Machine-learning estimates, not calculations

At the ML-r²SCAN+rVV10 level, a film of NdGa<sub>2</sub>(0001) on YSi(010) shows a work per unit area to separate the interface into two free surfaces of 2.02 J m⁻².

At the ML-r²SCAN+rVV10 level, a film of MnSb(10-10) on RbSmO<sub>2</sub>(10-11) (remark: this method failed a lab check: work of separation) shows a work per unit area to separate the interface into two free surfaces of 0.72 J m⁻².

According to ML-r²SCAN+rVV10, P63/mmc PtSn(10-10) on Pnma Bi2S3(100) (remark: this method failed a lab check: work of separation) has a work per unit area to separate the interface into two free surfaces of 0.65 J m⁻².

According to ML-r²SCAN+rVV10, a film of Pt(110) on LiZnP(110) (remark: this method failed a lab check: work of separation) has a work per unit area to separate the interface into two free surfaces of 3.18 J m⁻².

According to ML-r²SCAN+rVV10, a film of Ag(100) on BaZnOS(010) (remark: this method failed a lab check: work of separation) has a work per unit area to separate the interface into two free surfaces of 0.74 J m⁻².

According to ML-r²SCAN+rVV10, Pnma TiSi(110) on I-43d Sc4C3(100) (remark: this method failed a lab check: work of separation) has a work per unit area to separate the interface into two free surfaces of 2.42 J m⁻².

According to ML-r²SCAN+rVV10, I41/amd MoB(001) on Fd-3m NdPt2(110) has a work per unit area to separate the interface into two free surfaces of 3.29 J m⁻².

According to ML-r²SCAN+rVV10, a film of Cu(111) on Ir<sub>3</sub>Ge<sub>7</sub>(110) has a work per unit area to separate the interface into two free surfaces of 2.53 J m⁻².